ML-r2SCAN+rVV10 with HSE06 band edges gives a diiridium phosphide (111) contact to scandium aluminate (110) (remark: this method failed a lab check) an electron barrier of 3.16 eV. ML-r2SCAN+rVV10 with HSE06 band edges gives Fm-3m Au(100) on P63/mmc InGaO3(10-12) (remark: this method failed a lab check) an electron barrier of 0.14 eV. ML-r2SCAN+rVV10 with HSE06 band edges predicts that R-3m Bi4Se3(0001) on P-3m1 BaMg2Sb2(10-11) (remark: this method failed a lab check) has an electron barrier of 1.11 eV. ML-r2SCAN+rVV10 with HSE06 band edges predicts that a NbRu(111) contact to CaMg2As2(10-11) (remark: this method failed a lab check) has an electron barrier of 0.64 eV.